{"compound": "monoclinic Rb₃CeY₂S₆", "space_group": "C2/m", "method": "ML-HSE", "refractive index": 2.02}
{"compound": "Sr(N3)F", "space_group": "P-6m2", "method": "ML-PBE0, of the electrons alone, at long wavelengths", "refractive index": 1.579}
{"compound": "cubic Ni₃H₃LiMnO₆", "space_group": "P2₁3", "method": "ML-HSE", "refractive index": 1.96}
{"compound": "triclinic Ba₃WO₆", "space_group": "P1", "method": "ML-r²SCAN", "refractive index": 2.02}